Estimates, from a fitted model

Each compound, then its ML-estimated modulus of compression [gigapascals]
Sr$_{0.91}$Ca$_{0.09}$SiO$_{3}$ 94
PrGaCoAgO$_{5}$ 148
BaFeAsF (Cmme, orthorhombic) 62
Ca$_{0.97}$Pr$_{0.03}$ 18.2
Gd$_{2}$Ni$_{2}$P 97
I$_{4}$Se 9.8
Ba$_{0.8}$K$_{0.2}$O$_{2}$ (I4/mmm, tetragonal) 62
LaGa$_{4}$NO$_{10}$ 117
HgS$_{0.52}$Se$_{0.48}$ 54
Zn$_{0.99}$Mn$_{0.01}$O 143
SmCr$_{4}$SbTe$_{6}$S$_{4}$ 48.6
K$_{2}$Te$_{2}$Ir 26.2
Ir$_{5}$P$_{4}$ 247
Mg$_{0.6}$Cd$_{0.4}$Pd$_{1.25}$Sb 91
CePd2O2 152
Mn$_{4}$Sb$_{2}$Te$_{9}$ 28.3